Surrogate-model predictions

4H-SiC (P63mc), B on Si's site next to Sc on C's site | ML-predicted HSE06 (remark: shallow levels aren't counted) | position of the +2/+1 level above the VBM: 0.14 eV
w-AlN, P_N-Te_N complex | ML-predicted HSE06 (remark: shallow levels aren't counted) | transition level above valence band (+2/+1): 1 eV
α-Al2O3, nearest-neighbour pair of the Y_Al substitutional defect and Zr at a site normally held by Al | estimated HSE06 (remark: shallow levels aren't counted) | +2/+1 ionization level above the VBM: 0.13 eV
hafnon, HfSiO4, Sc at a Si site beside Mg replacing a Hf atom | ML-predicted HSE06 (remark: shallow levels aren't counted) | transition level for -1/-2 relative to the VBM: 1.55 eV
diamond, Al on C's site next to interstitial Mn | ML-estimated HSE06 (remark: shallow levels aren't counted) | ε(+1/0) above the valence band maximum: 3.06 eV
MgO (Fm-3m), interstitial F as a nearest neighbour of an extra Ni atom between lattice sites | surrogate HSE06 (remark: shallow levels aren't counted) | 0/-1 ionization level above the VBM: 4.55 eV
monoclinic HfO2 (P21/c), Cu_i interstitial beside Be replacing a Hf atom | ML-estimated HSE06 (remark: shallow levels aren't counted) | transition level above valence band (+2/+1): 0.55 eV
bixbyite Y2O3, Ba replacing an Y atom next to N in place of one O atom | ML-estimated HSE06 (remark: shallow levels aren't counted) | transition level above valence band (-1/-2): 3.04 eV
fluorite CaF2, Mn interstitial paired with a single In atom replacing Ca at nearest-neighbour distance | ML-HSE06 (remark: shallow levels aren't counted) | thermodynamic +2/+1 level above the valence band: 5.65 eV
beta-Si3N4 (P63/m), complex of Mg replacing a Si atom and a Li atom at an interstitial site | ML-estimated HSE06 (remark: shallow levels aren't counted) | thermodynamic charge transition level (-1/-3) from the valence band: 5.76 eV
zinc-blende CdTe, nearest-neighbor pair of a Sn_Cd substitution and a F_Te substitution | surrogate HSE06 (remark: shallow levels aren't counted) | ε(+3/+1) referenced to the valence band edge: 0.32 eV
bixbyite Sc2O3, complex of F in place of one O atom and S on the O site | ML-predicted HSE06 (remark: shallow levels aren't counted) | position of the +3/+1 level above the VBM: 1.73 eV
monoclinic zirconia, pair made of the C interstitial and the vanadium interstitial | ML-predicted HSE06 (remark: shallow levels aren't counted) | (+3/+2) triple donor level above the valence band: 2.5 eV
bixbyite In2O3, Te-on-O substitution in the first coordination shell of substitutional Y on the In site | estimated HSE06 (remark: shallow levels aren't counted) | (+4/+2) level measured from the valence band maximum: 0.83 eV
Hf0.5Zr0.5O2 in hafnia's polar orthorhombic form, with Hf and Zr in alternate (001) planes, nearest-neighbour configuration of one Sc atom in place of a host Hf atom and the Fe_Hf substitutional defect | ML-estimated HSE06 (remark: shallow levels aren't counted) | position of the -3/-4 level above the VBM: 5.44 eV
quartz (SiO2) (P3221), nearest-neighbour pair of the As_Si substitutional defect and Cr at an interstitial site | ML-HSE06 (remark: shallow levels aren't counted) | transition level above valence band (0/-1): 6.07 eV